Surrogate-model predictions

crystal & system & theory & result \\
\hline
4H-SiC & C monovacancy and substitutional Ca on the C site side by side & surrogate HSE06 & binding energy (positive if they attract) (Ca_C(+1) + v_C(+2) → Ca_C–v_C(+3)) 1.89 eV \\
monoclinic HfO2 & P_O-Co_i pair & ML-HSE06 & defect-pair binding energy for P_O(+5) + Co_i(+3) → P_O–Co_i(+8) -2.06 eV \\
romarchite (SnO) & C_O-K_Sn pair & estimated HSE06 & neutral complex dissociation energy 0.49 eV \\
beta-Si3N4 & Ge_Si-Fe_i pair & surrogate HSE06 & defect-pair binding energy for Ge_Si(0) + Fe_i(-1) → Ge_Si–Fe_i(-1) 1.53 eV \\